# A fitted model's guesses for possibly hypothetical materials

Crystal, Symmetry, Method, Onset of direct absorption at 10 per μm [eV]
VZr6Br11, "P6/m, #175", ML-r2SCAN shifted to the HSE06 gap with spin–orbit coupling, 1.59
Cu7Ta6O19, P-1, ML-r2SCAN+U shifted to the HSE06 gap, 2.32
Sn2Co2BaO7, "C2/c, #15", ML-r2SCAN+U shifted to the HSE06 gap, 4.17
AlInBa2Te5, "Cmc21, #36", ML-r2SCAN+rVV10 shifted to the HSE06 gap, 2.34
PtLu6Cl10, "P-1, #2", ML-r2SCAN+rVV10 shifted to the HSE06 gap, 1.70
CdMgSe4C4N4, "I-4, #82", ML-r2SCAN shifted to the HSE06 gap, 4.62
Cr3Na20AsCl24O4, "P-1, #2", ML-r2SCAN+U+rVV10 shifted to the HSE06 gap, 3.59
SrAg2GeSe4, "I-42m, #121", ML-r2SCAN shifted to the HSE06 gap, 2.67
BaCrSO6, C2, ML-r2SCAN+U shifted to the HSE06 gap, 3.50
ZnCdGeO4, "Imma, #74", ML-r2SCAN shifted to the HSE06 gap, 4.55
C6H12N2O6P2Zn2, "P21/c, #14", ML-r2SCAN+rVV10 shifted to the HSE06 gap, 7.48
K2Hg3F8, C2/m, ML-r2SCAN shifted to the HSE06 gap, 5.62
Nb2TaI2BrO6, "Cmce, #64", ML-r2SCAN+rVV10 shifted to the HSE06 gap, 2.38
C14H14As2O3, P-1, ML-r2SCAN+rVV10 shifted to the HSE06 gap, 4.80
Ba3Cr2Se8, Cc, ML-r2SCAN+U shifted to the HSE06 gap, 1.16
NiNaBr3, "P63/mmc, #194", ML-r2SCAN+U+rVV10 shifted to the HSE06 gap, 4.02